{"formula": "amorphous 62Al2O3-38Ta2O5 (mol%)", "xc": "ML-r²SCAN", "remark": "a learned potential made the glass", "static relative permittivity ε_r": 12}
{"formula": "amorphous 58La2O3-42Ta2O5 (mol%)", "xc": "ML-r2SCAN+rVV10", "remark": "a learned potential made the glass", "energy of formation from the elements [eV per atom]": -3.5}
{"formula": "BaTe2", "sg": "I4/mcm, no. 140", "xc": "ML-HSE06", "high-frequency dielectric constant ε_∞": 7.1}
{"formula": "B2CaPdO6", "sg": "R-3", "case": "(10-14) surface", "xc": "ML-RPBE", "RPBE adsorption energy of H [eV]": -1.8}
{"formula": "AgF5", "sg": "P4/nmm, no. 129", "xc": "ML-r2SCAN+U+rVV10", "m_h* [m0]": 2.7}
{"formula": "Li2EuZnS2", "sg": "Amm2", "xc": "ML-r2SCAN+rVV10", "predicted band gap E_g [eV]": 0.1}
{"formula": "amorphous Al53K47 oxide", "xc": "ML-r2SCAN+rVV10", "remark": "a learned potential made the glass", "E [GPa]": 53}
{"formula": "Sn", "sg": "Fd-3m, no. 227", "case": "dilute limit of Mn doping", "xc": "ML-r²SCAN", "solution energy E_sol (elemental solute reference) [eV]": 1.2}
{"formula": "Ca2O8Sn3", "sg": "P4332, no. 212", "xc": "ML-G0W0 with spin-orbit coupling", "predicted band gap E_g [eV]": 5.0}
{"formula": "Ge2N4Ti", "sg": "R-3m, no. 166", "xc": "ML-r²SCAN", "shear modulus μ [GPa]": 69}
{"formula": "MgNi9Si4", "sg": "I4/mcm, no. 140", "xc": "ML-r²SCAN", "shear modulus μ [GPa]": 62}
{"formula": "CoCu2La", "sg": "P4/mmm, no. 123", "xc": "ML-r2SCAN, from the Fermi surface", "mean plasma frequency [eV]": 3.3}
{"formula": "Pm-3m TmTl(100) on Pn-3m Cu2O(111)", "xc": "ML-r2SCAN+rVV10 with HSE06 band edges", "remark": "this method failed a lab check; 4f levels left out", "Schottky barrier Φ_n [eV]": 0.5}
{"formula": "Th3TaC4", "sg": "P4/mmm", "xc": "ML-r2SCAN+rVV10", "shear modulus μ [GPa]": 101}
{"formula": "Cl12H12O7Rb2Te2V", "sg": "P21/m, no. 11", "xc": "ML-HSE06, on the structure from r2SCANh", "high-frequency dielectric constant (HSE06)": 2.8}
{"formula": "a-Si45Te34Se21", "xc": "ML-r2SCAN+D3", "remark": "a learned potential made the glass", "form. energy [eV per atom]": -0.1}
{"formula": "HgxCd1−xTe (x = 0.4375)/HgxMg1−xTe (x = 0.0625) heterostructure, strained to CdTe (001)", "xc": "ML-HSE06+SOC", "remark": "this method failed a lab check", "valence band step from Hg0.0625Mg0.9375Te to Hg0.4375Cd0.5625Te [eV]": 0.8}
{"formula": "a-Si0.48Al0.27Ti0.25O1.702N0.109", "xc": "ML-r2SCAN+rVV10", "remark": "a learned potential made the glass", "ρ [g/cm3]": 2.8}
{"formula": "(001) Al24La4Pt9 surface", "sg": "P-1, no. 2", "xc": "ML-r²SCAN", "surface energy [J/m2]": 1.4}
{"formula": "Gd3O7Sb", "sg": "P-1, no. 2", "xc": "ML-r2SCAN and PBEsol", "high-frequency dielectric constant ε_∞": 4.5}
{"formula": "MgPdZn2", "sg": "Pmmn, no. 59", "xc": "ML-r²SCAN", "plasma energy ħω_p [eV]": 6.9}
{"formula": "O3ScY", "sg": "P1, no. 1", "xc": "ML-r²SCAN", "effective mass of electrons [m0]": 2.2}
{"formula": "Cu(001) in contact with MoSi-ended Mo3Si(001)", "xc": "ML-r2SCAN+rVV10", "remark": "this method failed a lab check", "work of separation [J/m2]": 3.5}
{"formula": "Ca9Mg6Tc5I15", "sg": "R3m", "xc": "ML-r2SCAN+rVV10", "effective mass of electrons [m0]": 1.9}
{"formula": "Pnna BiNbO4(010)/P2/c ScTaO4(11-1) stack", "xc": "ML-r2SCAN+rVV10", "remark": "this method failed a lab check", "work of separation [J/m2]": 0.8}
{"formula": "BaBr8Rb6", "sg": "Fm-3m, no. 225", "xc": "ML-r2SCAN+rVV10", "effective mass of electrons [m0]": 0.4}
{"formula": "Ba3Hf2KO10Ta", "sg": "P4/mmm, no. 123", "case": "H(i), Δμ at the growth limit of lowest defect ΔH_f", "xc": "ML-r2SCAN with HSE06 band edges", "remark": "further charges may be stable", "defect formation enthalpy with the Fermi energy at midgap [eV]": 0.4}
{"formula": "Br7GaS", "sg": "Pc, no. 7", "case": "P(S)", "xc": "an ML model of the study of a defect (r2SCAN+rVV10, against HSE06's band edges, with one trapped carrier's self-interaction removed)", "remark": "further charges may be stable", "E_f(defect) at E_F = (E_V + E_C)/2 for the most favorable chemical potentials [eV]": 0.9}
{"formula": "Al0.5625Ga0.4375P/In0.0625Al0.9375P on GaAs0.5P0.5(110)", "xc": "ML-HSE06+SOC", "remark": "this method failed a lab check", "valence band step from In0.0625Al0.9375P to Al0.5625Ga0.4375P [eV]": 0.2}
{"formula": "AlCr3CoHgS8", "sg": "R-3m", "xc": "ML-r²SCAN", "remark": "without LO-TO splitting", "highest-frequency Γ mode without LO–TO splitting [cm-1]": 419}
{"formula": "Ag4O8Sr", "sg": "R-3m, no. 166", "xc": "ML-r2SCAN+U+rVV10", "shear modulus μ [GPa]": 25}
{"formula": "CdTe2Zn", "sg": "P-4m2, no. 115", "case": "Pd(Cd)", "xc": "ML-r2SCAN with HSE06 band edges", "remark": "further charges may be stable", "(0/+1) charge transition level above the VBM [eV]": 0.1}